La8GaSn2 [C2/m], (110) surface / ML-r2SCAN meta-GGA / workfunction: 2.7 eV
nickel germanide (210) (MnP type)/copper(111) interface / ML-r2SCAN+rVV10 (remark: this method failed a lab check) / work of separation (WoS): 2.6 J/m^2
rhombohedral Ag₃Bi₂Cs₃ [R3̄m, rhombohedral], (0001) surface / ML-r2SCAN meta-GGA / ionization potential (IP): 2.7 eV
crystalline Ru₃SbC₄ on an a-ZrO₂ substrate / ML-r2SCAN meta-GGA (remark: a learned potential made the glass) / unrelaxed work of adhesion: 1.4 J/m^2
tetragonal AlCd₄N₅ [P4/mmm, tetragonal], (105) surface / ML-r2SCAN meta-GGA / workfunction: 4.3 eV
monoclinic CrHfO₆V [Pc, monoclinic] / ML-HSE06, on the structure from r2SCAN+U / ε∞ (HSE06): 6.1
Os2ZnNiO6 [P21/c] / ML-HSE06 hybrid DFT / estimated bandgap: 1.4 eV
orthorhombic Co₂N₃Y [Cmc2₁, orthorhombic] / ML-TASK / estimated bandgap: 0.2 eV
V2GeO5 [Fddd], neutral V vacancy, V-rich / ML-r2SCAN+U / formation energy E_f: 5.0 eV
monoclinic Ga₂Se₃ [Cc, monoclinic], Ag_Ga center / ML-HSE06 hybrid DFT (remark: further charges may be stable) / E(0/−1) - E_VBM: 0.4 eV
MgS₀.₅₆₂₅Te₀.₄₃₇₅/In₀.₀₆₂₅Al₀.₃₇₅Ga₀.₅₆₂₅As₀.₁₈₇₅P₀.₈₁₂₅ heterostructure, strained to Al₀.₅₆₂₅Ga₀.₄₃₇₅As (001) / ML-HSE06 + SOC (remark: this method failed a lab check) / ΔEc (In₀.₀₆₂₅Al₀.₃₇₅Ga₀.₅₆₂₅As₀.₁₈₇₅P₀.₈₁₂₅ relative to MgS₀.₅₆₂₅Te₀.₄₃₇₅): -0.3 eV
BaMgAg7BS8 [P-1], (1-20) surface / ML-RPBE / DFT-RPBE adsorption energy E_ads of O: 1.1 eV
amorphous Ti55Si45 oxide / ML-r2SCAN meta-GGA (remark: a learned potential made the glass) / ΔE_form: -2.9 eV per atom
amorphous SiO2/HfO2 with an oxide layer of 50% Ge and 50% Na, at 3.6×10¹⁴ cations/cm² / ML-r2SCAN meta-GGA (remark: a learned potential made the glass; this method failed a lab check; the HfO2 is largely crystalline) / threshold-voltage change (ΔVTH): -0.87 V
a-Nb–Ta–La–O (16.2 at.% Nb, 7.6 at.% Ta, 6.7 at.% La and 69.5 at.% O) / ML-r2SCAN with HSE06's shift (remark: a learned potential made the glass; this method failed a lab check) / estimated Tauc gap energy ET: 4.4 eV
tetragonal MoNO₂Sr [P4/mmm, tetragonal] / ML-r2SCAN meta-GGA / bulk modulus: 206 GPa
NaSnSbS3 [P3m1] / ML-r2SCAN+rVV10 / E_form: -0.7 eV per atom
rhombohedral Bi₄K₅RhS₈Se₂ [R3̄m, rhombohedral], (011̄5) surface / ML-r2SCAN+rVV10 / ionization potential (IP): 4.2 eV
Al0.875Ga0.125As0.375Sb0.625/GaSb on InP(001) / ML-HSE06 + SOC (remark: this method failed a lab check) / ΔEc (GaSb relative to Al₀.₈₇₅Ga₀.₁₂₅As₀.₃₇₅Sb₀.₆₂₅): 0.0 eV
amorphous Zr74Ta26 oxide / ML-r2SCAN+rVV10 (remark: a learned potential made the glass) / volumetric mass density: 6.3 g/cm^3
cubic gallium arsenide (111)B covered by hexagonal molybdenum disulfide (0001) / ML-r2SCAN+rVV10 (remark: this method failed a lab check) / work of interfacial separation: 0.4 J/m^2
LaRhSi2 [Cmcm], Rh and Si on each other's sites, charge: 0 / ML-r2SCAN meta-GGA / close anti-site pair energy: 0.2 eV
hexagonal EuMo₂Se₁₅Ta₄ [P6₃/m, hexagonal] / ML-r2SCAN+rVV10 / free-carrier plasma frequency: 1.1 eV
NbIr/6H-SiC(0001̄) / ML-r2SCAN with HSE06 band edges (remark: this method failed a lab check) / Schottky barrier Φn: 0.9 eV
Sc3Mg on amorphous HfO2 / ML-r2SCAN meta-GGA (remark: a learned potential made the glass) / unrelaxed work of adhesion: 3.7 J/m^2
monoclinic AsBa₂Ir₂La₃O₈ [P2₁/c, monoclinic] / ML-r2SCAN meta-GGA / estimated bandgap: 1.1 eV
ScTiIrO6 [P-31c], (0001) surface / ML-RPBE / DFT-RPBE adsorption energy E_ads of H: -0.9 eV
BaZrO3/PbZr0.5Hf0.5O3 on BaSn0.5Ti0.5O3(001) / an ML model of a dielectric-dependent hybrid + SOC (remark: this method failed a lab check) / ΔEc (PbZr₀.₅Hf₀.₅O₃ relative to BaZrO₃): -0.8 eV
Y2GeIrO8 [C2] / ML-HSE06 hybrid DFT / electronic dielectric constant: 5.6
monoclinic Ir₅Yb₂ [C2/c, monoclinic] / ML-r2SCAN meta-GGA / bulk modulus: 205 GPa
monoclinic BaIr₂MgO₆ [C2/c, monoclinic], neutral V_Mg center, at the Mg-rich extreme / ML-r2SCAN meta-GGA / formation energy E_f: 5.7 eV
trigonal Bi₈Mg₂Ni₄Zn₃Zr₃ [P3m1, trigonal], (011̄1) surface / ML-r2SCAN meta-GGA / surface energy per unit area: 0.7 J/m^2